Compound & Space group & Method & Optical anisotropy Δn (589 nm) \\
\hline
C$_{24}$H$_{26}$Cl$_{2}$CoRh$_{4}$O$_{16}$ & P$\bar{1}$, no. 2 & ML-r2SCAN+rVV10 shifted to the HSE06 gap & 0.29 \\
BiGa$_{2}$AlS$_{6}$ & C2/c, no. 15 & ML-r2SCAN shifted to the HSE06 gap & 0.200 \\
Sr$_{2}$TiF$_{8}$ & Cm, no. 8 & ML-r2SCAN shifted to the HSE06 gap & 0.036 \\
CoAlSi2Te6 & R3 & ML-r2SCAN+rVV10 shifted to the HSE06 gap & 0.94 \\
N7H6S5 & P1 & ML-r2SCAN+rVV10 shifted to the HSE06 gap & 0.45 \\
Ca$_{5}$Sb$_{2}$O$_{2}$ & Ima2, no. 46 & ML-r2SCAN+rVV10 shifted to the HSE06 gap & 0.213 \\
RbCrW$_{2}$O$_{8}$ & P$\bar{3}$m1, no. 164 & ML-r2SCAN+U shifted to the HSE06 gap & 0.0151 \\
Ho$_{2}$Si$_{2}$O$_{7}$ & P2$_{1}$/c, no. 14 & ML-r2SCAN shifted to the HSE06 gap & 0.037 \\
KReO4 & I41/amd & ML-r2SCAN shifted to the HSE06 gap & 0.0137 \\
Hf$_{4}$Al$_{4}$B$_{4}$S$_{15}$O$_{5}$ & Pmm2, no. 25 & ML-r2SCAN shifted to the HSE06 gap & 0.112 \\
CeP$_{2}$O$_{6}$Cl$_{2}$ & P$\bar{3}$m1, no. 164 & ML-r2SCAN+rVV10 shifted to the HSE06 gap & 0.26 \\
Cs2Ni2US6 & Cmm2, no. 35 & ML-r2SCAN+rVV10 shifted to the HSE06 gap & 0.89 \\
HgZnS$_{2}$ & Cm, no. 8 & ML-r2SCAN shifted to the HSE06 gap & 0.114 \\
K3RbNa4Ag8S8 & P-3m1 & ML-r2SCAN+rVV10 shifted to the HSE06 gap & 0.178 \\
C17H11FSe2 & P21 & ML-r2SCAN+rVV10 shifted to the HSE06 gap & 0.42 \\
MnBiSbO$_{4}$ & I2$_{1}$2$_{1}$2$_{1}$, no. 24 & ML-r2SCAN shifted to the HSE06 gap & 0.102 \\